Machine-learning estimates, not calculations

Within ML-estimated r²SCAN+rVV10, cubic HfW<sub>2</sub>(111) on a L12 VIr<sub>3</sub>(111) substrate is found to have an interfacial work of separation of 6 J m-2.
a film of Sb(0001) on YTaO<sub>4</sub>(010) (M′-fergusonite type) was studied in ML-estimated r²SCAN+rVV10 (remark: this method failed a lab check: a work of adhesion's change between two substrates), where its interfacial work of separation equals 0.3 J m-2.
cubic ScSb(100) on a monoclinic NdSe<sub>2</sub>(100) substrate was studied in ML-estimated r²SCAN+rVV10 (remark: this method failed a lab check: work of separation), where its interfacial work of separation equals 1.2 J m-2.
Within ML-estimated r²SCAN+rVV10, I4/m Ti4O5(101) on P4/nmm BiOCl(001) (remark: this method failed a lab check: work of separation) is found to have an interfacial work of separation of 1.6 J m-2.
Within ML-estimated r²SCAN+rVV10, Pm-3m MgAu(110) on Fm-3m Cu(111) is found to have an interfacial work of separation of 2.5 J m-2.
tetragonal Ti<sub>5</sub>Se<sub>4</sub>(100) on a fcc Pd(111) substrate was studied in ML-estimated r²SCAN+rVV10, where its interfacial work of separation equals 2.3 J m-2.
Fm-3m Ag(110) on P-43m Cu3TaS4(110) was studied in ML-estimated r²SCAN+rVV10 (remark: this method failed a lab check: work of separation), where its interfacial work of separation equals 0.9 J m-2.
Within ML-estimated r²SCAN+rVV10, orthorhombic CuTe(001) on a hexagonal SrAgP(0001) substrate (remark: this method failed a lab check: work of separation) is found to have an interfacial work of separation of 0.8 J m-2.
Within ML-estimated r²SCAN+rVV10, L12 NbIr<sub>3</sub>(111) on a rhombohedral Ba<sub>3</sub>As<sub>2</sub>O<sub>8</sub>(0001) substrate (remark: this method failed a lab check: work of separation) is found to have an interfacial work of separation of 1 J m-2.
Within ML-estimated r²SCAN+rVV10, cubic Co<sub>2</sub>MnGa(110) on a hexagonal Hf(0001) substrate is found to have an interfacial work of separation of 4.5 J m-2.
Within ML-estimated r²SCAN+rVV10, Im-3m Ta(100) on C2/m NbTe2(10-1) is found to have an interfacial work of separation of 2.4 J m-2.
a film of Li(110) on SnO<sub>2</sub>(101) (rutile type) was studied in ML-estimated r²SCAN+rVV10 (remark: this method failed a lab check: a work of adhesion's change between two substrates), where its interfacial work of separation equals 3.6 J m-2.
Within ML-estimated r²SCAN+rVV10, L21 Co<sub>2</sub>FeAl(111) on a tetragonal Hf<sub>2</sub>Si(211) substrate is found to have an interfacial work of separation of 4.5 J m-2.
a film of Rh(111) on ZrO<sub>2</sub>(110) (polar orthorhombic hafnia structure) was studied in ML-estimated r²SCAN+rVV10 (remark: this method failed a lab check: a work of adhesion's change between two substrates), where its interfacial work of separation equals 1.8 J m-2.
Pm-3m CsBr(100) on I41/amd Mg2NF(001) was studied in ML-estimated r²SCAN+rVV10, where its interfacial work of separation equals 0.3 J m-2.
a film of Ni(001) on Si-terminated CoSi(111) (FeSi type) was studied in ML-estimated r²SCAN+rVV10 (remark: this method has passed no lab check, and failed one on pairs that react), where its interfacial work of separation equals 4.3 J m-2.
hexagonal Ti<sub>2</sub>InN(0001) on a rhombohedral Sr<sub>2</sub>NI(0001) substrate was studied in ML-estimated r²SCAN+rVV10 (remark: this method failed a lab check: work of separation), where its interfacial work of separation equals 0.7 J m-2.
β-Mn-type Mo<sub>3</sub>Al<sub>2</sub>C(100) on a cubic ZrC(100) substrate was studied in ML-estimated r²SCAN+rVV10, where its interfacial work of separation equals 3.2 J m-2.
fcc Rh(110) on a cubic GaP(110) substrate was studied in ML-estimated r²SCAN+rVV10 (remark: this method failed a lab check: work of separation), where its interfacial work of separation equals 3.4 J m-2.
Within ML-estimated r²SCAN+rVV10, C-type Tm<sub>2</sub>O<sub>3</sub>(110) on a cubic Bi<sub>4</sub>Si<sub>3</sub>O<sub>12</sub>(110) substrate is found to have an interfacial work of separation of 1.4 J m-2.
Within ML-estimated r²SCAN+rVV10, cubic Laves phase PrPt<sub>2</sub>(100) on a cubic ZrB<sub>12</sub>(100) substrate is found to have an interfacial work of separation of 3.8 J m-2.
hexagonal Cd(0001) on a rhombohedral NdAlO<sub>3</sub>(10-11) substrate was studied in ML-estimated r²SCAN+rVV10 (remark: this method failed a lab check: work of separation), where its interfacial work of separation equals 0.6 J m-2.
Im-3m V(100) on Pna21 BiInO3(110) was studied in ML-estimated r²SCAN+rVV10 (remark: this method failed a lab check: work of separation), where its interfacial work of separation equals 3 J m-2.
Within ML-estimated r²SCAN+rVV10, cubic TmAu(110) on a trigonal SiO<sub>2</sub>(10-11) substrate (remark: this method failed a lab check: work of separation) is found to have an interfacial work of separation of 3.1 J m-2.
Within ML-estimated r²SCAN+rVV10, Pnma Nb2C(100) on 4H SiC(10-10) (remark: this method failed a lab check: work of separation) is found to have an interfacial work of separation of 3.9 J m-2.
tetragonal Ba<sub>2</sub>CaWO<sub>6</sub>(110) on a rock-salt LiF(100) substrate was studied in ML-estimated r²SCAN+rVV10, where its interfacial work of separation equals 0.6 J m-2.
cubic HfB<sub>12</sub>(100) on a tetragonal TiAl<sub>3</sub>(112) substrate was studied in ML-estimated r²SCAN+rVV10, where its interfacial work of separation equals 3.9 J m-2.
Within ML-estimated r²SCAN+rVV10, orthorhombic Nb<sub>3</sub>B<sub>4</sub>(001) on a cubic Sr<sub>3</sub>SnO(100) substrate is found to have an interfacial work of separation of 2 J m-2.
D03 Fe<sub>3</sub>Al(100) on a pyrite-type RuSe<sub>2</sub>(100) substrate was studied in ML-estimated r²SCAN+rVV10 (remark: this method failed a lab check: work of separation), where its interfacial work of separation equals 2.7 J m-2.
α-Al(100) on a tetragonal CaHI(001) substrate was studied in ML-estimated r²SCAN+rVV10 (remark: this method failed a lab check: work of separation), where its interfacial work of separation equals 0.2 J m-2.
body-centered tetragonal In(110) on a hexagonal Nb<sub>2</sub>GaC(10-10) substrate was studied in ML-estimated r²SCAN+rVV10, where its interfacial work of separation equals 1.7 J m-2.
Within ML-estimated r²SCAN+rVV10, cubic ScSe(100) on a monoclinic SrNb<sub>2</sub>O<sub>6</sub>(010) substrate (remark: this method failed a lab check: work of separation) is found to have an interfacial work of separation of 1.1 J m-2.